Estimates, from a fitted model

# ML-estimated elastic stiffness constant C33 [gigapascals]; ML-estimated enthalpy of formation from the elements [eV atom⁻¹]; ML-estimated Debye temperature θ_D [K]; ML-estimated polycrystalline bulk modulus [gigapascals]; ML-estimated linear thermal expansion coefficient [10⁻⁶/K]
CuBrF is 27.3 -1.09 194 22.7 21.2
Mn3Bi is 135 0.02 228 54 19.8
Ti0.3Al1.7 is 191 -0.26 564 94 15.0
RbPtS2 is 47.4 -0.81 176 28.3 23.0
P42/mnm VCl2O6 is 33.6 -0.59 235 15.0 37.1
dipotassium diselenide (KSe) (P-6m2, no. 187) is 39.2 -1.11 189 18.4 31.9
P42/mnm Ge0.93Co0.07O2 is 511 -1.94 733 249 6.3
HoCoAl is 139 -0.46 311 88 11.9
NbAl2 is 259 -0.40 526 141 10.0
Tl3PO3 is 43.6 -1.41 149 26.3 22.3
Eu0.99Sr0.01Zn2As2 is 109 -0.81 271 57 13.1
CaIr2B2C is 330 -0.46 333 202 7.1
MoHf2 is 213 -0.13 218 130 7.0
F2 (P63/mmc, no. 194) is 10.6 -0.22 156 3.87 43.2
HoFeCo3B is 282 -0.36 384 172 9.9
Mo0.9Co0.1 is 425 0.01 425 266 7.4
TbTi2B2Sn is 236 -0.72 445 123 8.8
Na2SiSeO6 is 113 -1.97 508 68 20.0
cobalt tribromide (CoBr3) is 28.6 -0.59 147 14.9 27.8
Ca2TiMoF12 is 88 -3.49 341 44.8 6.5
Nb0.08Ti0.92B1.97 is 448 -1.08 1147 249 7.0
TbMnAl4Ge2 is 163 -0.43 401 89 12.5
Rb3LiTe2O8 is 80 -1.69 264 40.3 26.5
Si0.4Ge0.6O2 is 130 -2.42 443 48.4 8.4